Surrogate-model predictions

Task: estimate the ML-r²SCAN+rVV10 result for R-3c InF3(01-12) on Pnma SnSe(100).
Answer: work of separation per unit area 0.26 J m-2

Q: What does ML-r²SCAN+rVV10 give for L21 Co₂FeAl (111)/orthorhombic BaZnOS (011) (remark: this method failed a lab check: work of separation)?
A: The work of separation per unit area is 1.55 J m-2.

Q: What does ML-r²SCAN+rVV10 give for B2 HoRh (111)/cubic MgAu (111)?
A: The work of separation per unit area is 3.18 J m-2.

Task: estimate the ML-r²SCAN+rVV10 result for L12 VIr₃ (100)/orthorhombic Bi₂TeO₅ (100) (remark: this method failed a lab check: work of separation).
Answer: work of separation per unit area 2.38 J m-2

Q: What does ML-r²SCAN+rVV10 give for tetragonal AlInAs₂ (001) [zincblende (100)]/cubic CsBr (110)?
A: The work of separation per unit area is 0.37 J m-2.

Q: What does ML-r²SCAN+rVV10 give for Fm-3m Cs2SnCl6(100) on Fm-3m BaTe(100)?
A: The work of separation per unit area is 0.2 J m-2.

Task: estimate the ML-r²SCAN+rVV10 result for orthorhombic BaAu₂P₄ (001)/tetragonal CdZnTe₂ (112) [zincblende (110)].
Answer: work of separation per unit area 0.64 J m-2

Task: estimate the ML-r²SCAN+rVV10 result for Pm-3m ThTe(110) on I4/mcm Mo2B(001).
Answer: work of separation per unit area 2.88 J m-2

Task: estimate the ML-r²SCAN+rVV10 result for Im-3m Nb(100) on Pnma Ru2Si(001).
Answer: work of separation per unit area 4.94 J m-2

Q: What does ML-r²SCAN+rVV10 give for tetragonal Nb₅Si₃ (100)/tetragonal Hf₃Te₂ (001)?
A: The work of separation per unit area is 1.54 J m-2.

Task: estimate the ML-r²SCAN+rVV10 result for L12 Ni₃Si (100)/cubic Mo₃Ge (110).
Answer: work of separation per unit area 5.07 J m-2

Q: What does ML-r²SCAN+rVV10 give for β-Mo₂N (100)/rhombohedral B (101̄1) (remark: this method failed a lab check: work of separation)?
A: The work of separation per unit area is 3.43 J m-2.

Task: estimate the ML-r²SCAN+rVV10 result for Pnma Ca2Si(001) on R-3m RbYS2(11-20).
Answer: work of separation per unit area 0.74 J m-2

Q: What does ML-r²SCAN+rVV10 give for P6222 TaGe2(10-10) on Pm-3m CuAu3(100)?
A: The work of separation per unit area is 2.7 J m-2.

Task: estimate the ML-r²SCAN+rVV10 result for MoB (110) (α-MoB type) with a Ce (001) overlayer (remark: this method has passed no lab check, and failed one on pairs that react).
Answer: interface separation energy 3.29 J m-2

Task: estimate the ML-r²SCAN+rVV10 result for P21/m NbSe3(001) on Fm-3m ScS(100).
Answer: work of separation per unit area 1.08 J m-2